Estimates, from a fitted model

# ML-estimated formation enthalpy per atom [eV/atom]; ML-estimated fusion temperature [K]; ML-estimated atomic volume [Å³ per atom]; ML-estimated elastic modulus E [GPa]; ML-estimated thermal conductivity [W/(m K)]
AsSi8H8, 0.04 580 16.9 40.6 6.9
Fe4CO4, -1.31 1400 10.4 146 3.5
EuPt3, -0.76 2100 17.7 161 14
Mn6N4.32As1.08, -0.41 1500 10.8 192 10
Ru2Mg, -0.01 1700 15.3 162 19
CdAsF7, -2.30 620 13.9 34.5 2.2
K5Mg2H9, -0.33 830 17.5 36.5 4.1
Pb3Bi, -0.06 540 31 29.0 12
Y2N, -1.31 2100 20 127 18
CrYSb, -0.68 1800 22 101 3.4
Zr4Nd4SiO16, -3.77 2200 13.2 203 1.7
Ga2Ca4S7, -1.82 1400 23 64 1.7
Y0.97Ti0.03Mo3, 0.02 2100 18.1 177 32
ScLa3F12, -4.41 1400 13.6 101 2.5
Ga6Ba4O13, -2.64 1800 16.2 86 3.3
WFe2O4, -1.76 1700 11.2 133 3.8
CrV8, -0.03 2000 13.6 121 27
PtAu2, 0.02 1500 16.2 120 190
CeP3, -0.96 1600 20 102 3.1
Hg0.6Ba0.4Te [F-43m], -0.91 1100 35 38.7 0.47
IrH8O8, -0.80 390 9.3 27.9 2.8
Pd3Rh, 0.04 1700 14.5 178 70
Ba2Zr3Sn4, -0.64 1700 29 80 1.7
Al2HfBr8, -1.40 560 33 12.9 0.72
Au2PbTlI9, -0.30 580 39 17.1 0.32
Sr3As4O13, -2.22 1400 14.2 98 3.0
K2LiLaCl6, -2.44 900 28 25.4 0.9
W5Cd3Li4O20, -2.13 1100 12.7 83 1.8
platinum difluoride, -1.22 1000 13.6 64 9
RbS2, -0.81 660 30 17.6 0.9
MgLi2Si [Fm-3m], -0.32 1200 16.3 87 3.9
Fe3MoOSe2Cl7, -0.98 670 24 25.4 1.3